R-3m Bi2Se3(0001) on R-3m AgInO2(01-12) by ML-r²SCAN+rVV10 (remark: this method failed a lab check) → work of separation 0.42 J m⁻²
Mn5Pd10Nb4Sb in R-3m by ML-r2SCAN meta-GGA → shear modulus of elasticity 56 GPa
AcSiPdGaSn (101) surface in P4/nmm, tetragonal by ML-r2SCAN meta-GGA → surface energy σ 0.95 J m⁻²
amorphous Zn82Ge18 oxide by ML-r²SCAN+rVV10 (remark: a learned potential made the glass) → mass density ρ_m 5.28 g/cm^3
PdMoSe4 in P-3m1 by ML-r²SCAN+rVV10 → predicted bandgap energy 0.00 eV
Dy₂CaTe₂Se₂ in P2/m, monoclinic by ML-HSE06 hybrid DFT → ε_∞ 6.49
C₂₄H₁₆Cd₂N₁₄O₆ in P-1, triclinic, one cadmium and one nitrogen atom with their lattice sites swapped, charge: 0 by ML-r2SCAN meta-GGA → energy required to interchange two atoms on nearby lattice sites 3.23 eV
KZn₂BO₃Br₂ in R32, rhombohedral, T = 300 K by ML-r2SCAN meta-GGA → lattice thermal conductivity κ_l in the absence of isotopic disorder 0.94 W/mK